# Estimates from a network trained on simulations (not first-principles results)

We ran ML-r²SCAN+rVV10 on VRu₂Ir₂Ga₃ in P4̄m2, tetragonal and found that its total magnetic moment per atom is 0.000 μB/atom.
We ran ML-r²SCAN on CoPd₆As in P4/mmm, tetragonal and found that its −ε′/ε″ (633 nm) is 0.24.
We ran ML-r²SCAN on Sc₃CdSn₂Ge₂Pd₈ in R3̄m, rhombohedral and found that its modulus of elasticity is 81 GPa.
When Ca2Cu5Hg3Bi3Pd2 in C2/m is calculated with ML-r²SCAN+rVV10, the cohesive energy E_c is 3.13 eV atom⁻¹.